Surrogate-model predictions

With estimated HSE06, we obtain for the complex formed by a Mg dopant on a Si site and interstitial Cu in 4H-silicon carbide [P6_3mc] an E_bind (isolated defects minus complex) for Mg_Si^0 + Cu_i^+1 ⇌ (Mg_Si-Cu_i)^+1 of 0.92 eV.
Calculations on the complex formed by an Ag dopant on a Mo site and a Li dopant on a Mo site in 2H-molybdenum disulphide [P6_3/mmc] with surrogate HSE06 yield an E_bind (isolated defects minus complex) for neutral pair from neutral constituents of 1.39 eV.
With surrogate HSE06, we obtain for the complex formed by interstitial Cl and interstitial Cu in sapphire (aluminum oxide) an E_bind (isolated defects minus complex) for Cl_i^-1 + Cu_i^+1 ⇌ (Cl_i-Cu_i)^0 of 1.09 eV.
With ML-predicted HSE06, we obtain for the complex formed by a Cu dopant on a Ge site and a Cu dopant on a Ge site in α-quartz germania an E_bind (isolated defects minus complex) for Cu_Ge^-1 + Cu_Ge^0 ⇌ (Cu_Ge-Cu_Ge)^-1 of 1.69 eV.
Calculations on the complex formed by a Ga dopant on a Zr site and a Ti dopant on a Hf site in HZO [Pc] (an ordered alloy) with surrogate HSE06 yield an E_bind (isolated defects minus complex) for Ga_Zr^+1 + Ti_Hf^0 ⇌ (Ga_Zr-Ti_Hf)^+1 of 0.33 eV.
With surrogate HSE06, we obtain for the complex formed by a Ga dopant on a Si site and a Zn dopant on a Si site in alpha-quartz silicon dioxide [P3_221] an E_bind (isolated defects minus complex) for Ga_Si^-1 + Zn_Si^-1 ⇌ (Ga_Si-Zn_Si)^-2 of -0.27 eV.
Calculations on Sr on Zr's site next to interstitial O in monoclinic ZrO2 [P21/c] with ML-estimated HSE06 yield an E_bind (isolated defects minus complex) for Sr_Zr^-2 + O_i^0 ⇌ (Sr_Zr-O_i)^-2 of 0.62 eV.
With ML-HSE06, we obtain for Ti on Zn's site next to interstitial Be in zinc-blende ZnSe [F-43m] an E_bind (isolated defects minus complex) for p-type limit, E_F = E_v of -1.47 eV.
With ML-predicted HSE06, we obtain for the complex formed by a P dopant on a Si site and a Zn dopant on a Si site in sinoite (disilicon dinitride oxide) (remark: shallow levels aren't counted) an E_c − ε(−3/−1) of 0.71 eV.
Calculations on the complex formed by a K dopant on a Hf site and a Hf-site vacancy in ferroelectric orthorhombic hafnia with surrogate HSE06 yield an E_bind (isolated defects minus complex) for K_Hf^-2 + V_Hf^-1 ⇌ (K_Hf-V_Hf)^-3 of 1.84 eV.
With ML-estimated HSE06, we obtain for the complex formed by a Sr dopant on a Si site and a Zn dopant on a Si site in beta-silicon nitride an E_bind (isolated defects minus complex) for Sr_Si^-2 + Zn_Si^-2 ⇌ (Sr_Si-Zn_Si)^-4 of -1.81 eV.
With ML-HSE06, we obtain for the complex formed by an As dopant on an Al site and a Ga dopant on an Al site in wurtzite aluminum nitride [P6_3mc] an E_bind (isolated defects minus complex) for As_Al^0 + Ga_Al^0 ⇌ (As_Al-Ga_Al)^0 of 0.05 eV.
With surrogate HSE06, we obtain for the complex formed by an Al dopant on an In site and a P antisite on the In site in zinc-blende indium(III) phosphide [F-43m] (remark: shallow levels aren't counted) an ε(+1/+2) − E_v of 0.92 eV.
With ML-HSE06, we obtain for the complex formed by a W dopant on a B site and interstitial F in boron nitride [F-43m] an E_bind (isolated defects minus complex) for W_B^-1 + F_i^-1 ⇌ (W_B-F_i)^-2 of 0.73 eV.
With estimated HSE06, we obtain for the complex formed by a B dopant on a Sn site and a Ge dopant on a Sn site in alpha-stannous oxide [P4/nmm] an E_bind (isolated defects minus complex) for B_Sn^0 + Ge_Sn^0 ⇌ (B_Sn-Ge_Sn)^0 of 0.05 eV.
Calculations on Y on Ga's site next to interstitial Cr in wurtzite GaN [P63mc] with ML-predicted HSE06 (remark: shallow levels aren't counted) yield an ε(+2/+3) − E_v of 0.58 eV.